Machine-learning estimates, not calculations

Calculations on the interface between Sn(100) and C(111) (diamond structure) with ML-predicted r2SCAN+rVV10 (remark: this method failed its lab check) yield a work of separation of 0.5 J/m².
Calculations on the Pd3Te2(021)/Au(100) interface with ML-predicted r2SCAN+rVV10 yield a work of separation of 2 J/m².
With ML-predicted r2SCAN+rVV10, we obtain for Re(0001) on KBr(110) (rock salt structure) (remark: this method failed a lab check: a work of adhesion's change between two substrates) a work of separation of 0.5 J/m².
With ML-predicted r2SCAN+rVV10, we obtain for Fd-3m Ti2C(100) on P4/nmm LaOCl(001) (remark: this method failed a lab check: work of separation) a work of separation of 0.7 J/m².
With ML-predicted r2SCAN+rVV10, we obtain for the CoPt(100)/Cu2SnTe3(101) interface a work of separation of 2.6 J/m².
With ML-predicted r2SCAN+rVV10, we obtain for the Zr5Al3C(10-10)/ZrRu(110) interface a work of separation of 4.3 J/m².
With ML-predicted r2SCAN+rVV10, we obtain for the Cu(100)/Pd3S(001) interface a work of separation of 3 J/m².
With ML-predicted r2SCAN+rVV10, we obtain for Pm-3n Mo3Ge(100) on Fm-3m Pd(111) a work of separation of 4.3 J/m².
With ML-predicted r2SCAN+rVV10, we obtain for the ThSe(100)/SrO(100) interface (remark: this method failed a lab check: work of separation) a work of separation of 0.5 J/m².
With ML-predicted r2SCAN+rVV10, we obtain for the Mo5Ge3(101)/Mo5Si3(101) interface a work of separation of 4.5 J/m².
Calculations on P63/mmc V2AlC(0001) on Pm-3m PrCd(111) with ML-predicted r2SCAN+rVV10 yield a work of separation of 2.8 J/m².
Calculations on Cmcm CaTi2O4(001) on F-43m InSb(100) with ML-predicted r2SCAN+rVV10 (remark: this method failed a lab check: work of separation) yield a work of separation of 1.3 J/m².
With ML-predicted r2SCAN+rVV10, we obtain for the Zr2InN(10-10)/Sr2TiO4(110) interface (remark: this method failed a lab check: work of separation) a work of separation of 1.1 J/m².
Calculations on I4/mmm In(110) on Immm Ti3B4(001) with ML-predicted r2SCAN+rVV10 yield a work of separation of 2.1 J/m².
Calculations on the interface between La(111) and WO3(010) (monoclinic tungsten trioxide structure) with ML-predicted r2SCAN+rVV10 (remark: this method failed a lab check: a work of adhesion's change between two substrates) yield a work of separation of 3.1 J/m².
Calculations on the GaSb(110)/BaAgP(10-10) interface with ML-predicted r2SCAN+rVV10 yield a work of separation of 0.7 J/m².
With ML-predicted r2SCAN+rVV10, we obtain for the Ti5Si4(100)/MoC(10-10) interface a work of separation of 4.4 J/m².
With ML-predicted r2SCAN+rVV10, we obtain for the SrNbO3(010)/Ir(100) interface a work of separation of 3.3 J/m².
With ML-predicted r2SCAN+rVV10, we obtain for the interface between NiAl(110) and LiTaO3(11−20) (lithium niobate structure) (remark: this method failed a lab check: a work of adhesion's change between two substrates) a work of separation of 1 J/m².
With ML-predicted r2SCAN+rVV10, we obtain for the Cu3Al(100)/YPO4(110) interface (remark: this method failed a lab check: work of separation) a work of separation of 0.6 J/m².
With ML-predicted r2SCAN+rVV10, we obtain for the Ni3B(001)/Hf2Ge(101) interface a work of separation of 4.5 J/m².
With ML-predicted r2SCAN+rVV10, we obtain for the AgCu2PS4(010)/BaAgP(0001) interface a work of separation of 0.7 J/m².
Calculations on the TiC(100)/PtGe2(110) interface with ML-predicted r2SCAN+rVV10 yield a work of separation of 1.9 J/m².
Calculations on the TiRu(110)/Cu3Al(001) interface with ML-predicted r2SCAN+rVV10 yield a work of separation of 3.8 J/m².
Calculations on the HfB12(100)/MgSc2S4(100) interface with ML-predicted r2SCAN+rVV10 (remark: this method failed a lab check: work of separation) yield a work of separation of 1.4 J/m².
With ML-predicted r2SCAN+rVV10, we obtain for the SnO(001)/Si3Ge(112) [diamond structure (110)] interface a work of separation of 0.9 J/m².
With ML-predicted r2SCAN+rVV10, we obtain for the InSe(0001) [P6_3/mmc]/SrMg2N2(0001) interface a work of separation of 0.4 J/m².
Calculations on the SrNbO3(101)/LaPt2(100) interface with ML-predicted r2SCAN+rVV10 yield a work of separation of 2.6 J/m².
Calculations on the CuAl(001)/PdTe(10-10) interface with ML-predicted r2SCAN+rVV10 yield a work of separation of 1.9 J/m².
With ML-predicted r2SCAN+rVV10, we obtain for the TaRu(110)/Ir(100) interface a work of separation of 7 J/m².
Calculations on the DyH2(111)/Mo3Ga(111) interface with ML-predicted r2SCAN+rVV10 yield a work of separation of 2.9 J/m².
Calculations on the Nb3Ge(111)/PbTi3O7(001) interface with ML-predicted r2SCAN+rVV10 (remark: this method failed a lab check: work of separation) yield a work of separation of 2.6 J/m².